Machine-learning estimates, not calculations

surrogate r2SCAN gives Ti migration by the interstitial mechanism in SiC (F-43m) (3C, charge +1) a hopping barrier for long-range diffusion of 2.53 eV.

estimated r2SCAN gives interstitial Fe diffusion in SnO2 (P42/mnm) (rutile, charge +3) a hopping barrier for long-range diffusion of 0.76 eV.

surrogate r2SCAN predicts that P atom at an interstitial site, q = +3 in hafnon, HfSiO4 has a rate-limiting migration barrier of 1.75 eV.

ML-estimated r2SCAN predicts that the 0 state of the W interstitial in Cu2O (cuprite) has an activation energy for migration of 1.01 eV.